Q: What does ML-r2SCAN, averaged at 300 K, over all directions give for Ca2InAlO5 [No. 36]?
A: The average hole effective mass is 3.6 m0.

Q: What does ML-r2SCAN+rVV10 with HSE06 band edges give for F on Se's site in BaB2Se4 [Cccm] (in the growth that favours it most) (remark: further charges may be stable)?
A: The defect formation energy with EF halfway between the VBM and CBM is 1.80 eV.

Q: What does ML-r2SCAN with hybrid band edges give for amorphous Ba0.6Ga0.4O1.2 on InGaAs2 (remark: a learned potential made the glass; this method failed a lab check)?
A: The conduction band lineup (Ba0.6Ga0.4O1.2 measured from InGaAs2) is 2.05 eV.

Q: What does ML-r2SCAN+U give for YTiV4O12 [No. 1]?
A: The bulk modulus is 85 GPa.

Task: estimate the ML-HSE06 result for Sn on Li's site in Li2CdSnTe4 [I-42m] (remark: further charges may be stable).
Answer: (+1/0) CTL above the VBM 1.46 eV

Q: What does ML-r2SCAN give for Cu2Ge(PO4)2(OCs)2·4H2O [P21/c] (remark: without LO-TO splitting)?
A: The top zone-centre optical mode is 3678 1/cm.

Q: What does an ML model of the study of adsorption in HSE06+D4 (starting from r2SCAN's structures) give for the (101) GaCuTe2 surface [No. 107]?
A: The CO adsorption energy (HSE06+D4) is -0.58 eV.

Q: What does ML-r2SCAN give for a film of ScNi5 on silicon(100), with segregated Te?
A: The interfacial energy is -0.51 J/m².

Q: What does ML-HSE06+SOC give for the In0.375Al0.4375Ga0.1875P/gallium arsenide interface on a (110) Ge substrate (remark: this method failed a lab check)?
A: The valence band lineup (In0.375Al0.4375Ga0.1875P measured from GaAs) is -0.72 eV.

Q: What does ML-r2SCAN with HSE06 band edges give for Co2Si on β-Ga2O3(100) (remark: this method failed a lab check)?
A: The n-SBH is 0.32 eV.

Q: What does ML-r2SCAN give for Al4P2O9 [No. 55] (remark: without LO-TO splitting)?
A: The top zone-centre optical mode is 1125 1/cm.

Q: What does ML-r2SCAN give for LuBO3 [No. 4]?
A: The ε∞ (r2SCAN) is 3.37.

Task: estimate the ML-r2SCAN result for neutral V_{Ta} in TaW [No. 227] (Ta-rich).
Answer: formation energy E_f 3.75 eV

Q: What does ML-r2SCAN+rVV10 give for the (111) Ni4Co4RhS8 surface [No. 216]?
A: The surface energy per unit area is 1.14 J/m².

Q: What does an ML model of a dielectric-dependent hybrid+SOC give for the bismuth indate/lead hafnate interface on a (001) SrZr0.5Sn0.5O3 substrate (remark: this method failed a lab check)?
A: The valence band lineup (BiInO3 measured from PbHfO3) is -0.09 eV.

Task: estimate the ML-r2SCAN+rVV10 result for melt-quenched amorphous zirconium strontium silicon oxynitride (Zr0.58Sr0.34Si0.08O0.664N0.664) (remark: a learned potential made the glass).
Answer: density 4.87 g cm⁻³